Surrogate-model predictions

cuprite (red copper oxide), Fe-on-Cu substitution adjacent to the O vacancy by ML-predicted hybrid DFT (HSE06) -> binding energy (positive if they attract) (Fermi level at the valence band's top) 0.11 eV
m-hafnium(IV) oxide, Li interstitial defect adjacent to a N interstitial defect by surrogate hybrid DFT (HSE06) -> binding energy (positive if they attract) (Fermi level at the conduction band's bottom) 0.75 eV
beta-gallium sesquioxide in C2/m, N-on-O substitution adjacent to a Na-on-Ga substitution by estimated hybrid DFT (HSE06) -> binding energy (positive if they attract) (N_O(+1) + Na_Ga(-2) → N_O–Na_Ga(-1)) 0.78 eV
β-trisilicon tetranitride, Na-on-Si substitution adjacent to a Li interstitial defect by surrogate hybrid DFT (HSE06) -> binding energy (positive if they attract) (Na_Si(-1) + Li_i(+1) → Na_Si–Li_i(0)) 1.52 eV
zinc monoxide, C-on-Zn substitution adjacent to a P-on-Zn substitution by ML-hybrid DFT (HSE06) (remark: shallow levels aren't counted) -> transition level above valence band (+3/+1) 1.9 eV
α-quartz silicon(IV) oxide, C-on-O substitution adjacent to the Si vacancy by surrogate hybrid DFT (HSE06) -> binding energy (positive if they attract) (C_O(0) + v_Si(-1) → C_O–v_Si(-1)) 6.52 eV
zinc-blende GeSi, Mg-on-Si substitution adjacent to a P-on-Si substitution, an ordered alloy by ML-hybrid DFT (HSE06) -> binding energy (positive if they attract) (Mg_Si(-2) + P_Si(+1) → Mg_Si–P_Si(-1)) 0.67 eV
theta-Al2O3 in C2/m, P on Al's site next to interstitial C by ML-hybrid DFT (HSE06) -> binding energy (positive if they attract) (P_Al(+2) + C_i(+1) → P_Al–C_i(+3)) -0.85 eV
quartz-type germanium(IV) oxide, Ge on the O site adjacent to the Ge self-interstitial by ML-predicted hybrid DFT (HSE06) -> binding energy (positive if they attract) (Fermi level at mid-gap) 2.61 eV
2H-WS2 in P63/mmc, Cl on S's site next to a vacancy of S by ML-estimated hybrid DFT (HSE06) (remark: shallow levels aren't counted) -> transition level above valence band (0/-1) 1.28 eV
gallium mononitride, Ba-on-Ga substitution adjacent to a vanadium interstitial defect by estimated hybrid DFT (HSE06) -> binding energy (positive if they attract) (Ba_Ga(-1) + vanadium_i(+2) → Ba_Ga–vanadium_i(+1)) 1.43 eV
c-diindium trioxide, S-on-O substitution adjacent to a Zn-on-In substitution by estimated hybrid DFT (HSE06) -> binding energy (positive if they attract) (Fermi level at the conduction band's bottom) 0.66 eV
HfSiO4 in I41/amd, As migration by the interstitial mechanism, zircon-type, charge +5 by estimated DFT (r2SCAN) -> migration barrier 1.48 eV
zinc telluride, Be-on-Zn substitution adjacent to a La-on-Zn substitution by ML-predicted hybrid DFT (HSE06) -> binding energy (positive if they attract) (Fermi level at the valence band's top) 0.21 eV
diamond-cubic Ge in Fd-3m, interstitial F next to interstitial Li by ML-hybrid DFT (HSE06) -> binding energy (positive if they attract) (between neutral defects) 1.3 eV
cadmium(II) telluride, In-on-Cd substitution adjacent to a Li-on-Cd substitution by ML-hybrid DFT (HSE06) -> binding energy (positive if they attract) (In_Cd(+1) + Li_Cd(-1) → In_Cd–Li_Cd(0)) 0.32 eV